At the ML-r2SCAN+rVV10 level, monoclinic BeCl3Fr (C2/m) shows a hole mass of 5 m₀.
According to ML-r²SCAN, a-SiZrON (33.3 at.% Si, 2.9 at.% Zr, 46.6 at.% O and 17.2 at.% N) (remark: a learned potential made the glass) has a zero-frequency dielectric constant of 5.8.